A fitted model's guesses for known or invented materials (not simulated directly)

## SrxPb1−xTiO3 (x = 0.5)–LaAlO3 heterointerface grown on NaNbO3(001)
an ML model of a dielectric-dependent hybrid + spin-orbit coupling results
remark: this method failed a lab check
VBO (Sr0.5Pb0.5TiO3 − LaAlO3): 1.20 eV

## La0.5Bi0.5Al0.75In0.25O3–KTaxNb1−xO3 (x = 0.25) heterointerface grown on Ba0.5Pb0.5Zr0.5Ge0.5O3(001)
an ML model of a dielectric-dependent hybrid + spin-orbit coupling results
remark: this method failed a lab check
VBO (La0.5Bi0.5Al0.75In0.25O3 − KTa0.25Nb0.75O3): 0.14 eV